Estimates, from a fitted model

# ML-estimated fundamental band gap [electron-volts]; ML-estimated bulk modulus B [GPa]; ML-estimated ΔH_f [eV/atom]
PdAlRbCl6, 2.15 14.2 -1.6
Tl2Sn0.06Te0.94Br6, 2.06 18.3 -0.66
CsZn1.2W0.8O6, 3.71 43.9 -1.5
Ag0.97Cu0.03I, 2.78 24.5 -0.31
SnAg4SrSe5, 1.20 42.1 -0.61
CrBi2I1.96Cl0.04O11, 2.53 48.6 -0.9
HfBaTe3, 0.47 43.3 -1.4
Pt0.1Ru0.9IrSe4, 0.63 127 -0.47
CsCd3.8Zn0.2Ga5Te12, 1.67 25.8 -0.53
AgTl3Ta2S12, 1.58 27.1 -0.55
BaSc0.97Ga0.03CuS3, 2.07 62 -1.9
CdCuBiSe3, 0.82 44.1 -0.42
Ba0.2Eu0.8O, 1.20 97 -3.1
InTb4CsAs2O13, 4.51 108 -2.9
Fe2Ca3O6, 2.15 139 -2.6
In3Cd2Bi3S8 (space group F-43m, #216), 1.14 52 -0.55
Pb2Pt3RuBa2O9, 0.65 107 -1.5
Er0.5Gd1.5Ti2Se2O5 (space group I4/mmm, #139), 1.20 103 -3.1
In2MnO5Pb, 1.88 130 -1.7
CuTiRb2S4, 2.09 24.4 -1.3
Ba2As0.58Sb1.42S5, 1.80 31.8 -1.3
Gd0.05In0.95Se, 1.25 35.8 -0.66
Sr0.02Ba0.98BiO5N, 3.12 41.0 -1.5
K4Zr3S15, 2.43 28.5 -1.3
As2CuAgSe4, 1.21 50 -0.14
KCaO2, 3.96 65 -2.2
V2As2O9, 2.13 54 -1.9
PbS0.9Se0.1, 0.45 52 -0.49
CsLi0.5W1.5O6, 3.82 44.5 -2.2
NiAs0.02P0.98Se3 (space group C2/m, #12), 1.33 33.0 -0.29
CdSbO3, 2.73 129 -1.5
RbSbHgS3 (space group P21/c, #14), 2.18 19.8 -0.61